Estimates from a network trained on simulations for materials that may not exist.

crystal  symmetry  method  result
Li3Co2Ga3  P-62m  ML-r2SCAN  width of the hyperbolic frequency range 0.000 eV
Y₇WTi₈O₂₈  #1  ML-r2SCAN  Young's modulus 202 GPa
Ag₂MgSiSe₄  #121  ML-r2SCAN  C33 70 GPa
CeCu2Cl6  R3  ML-HSE06  predicted minimum vertical band gap in the presence of SOC 1.52 eV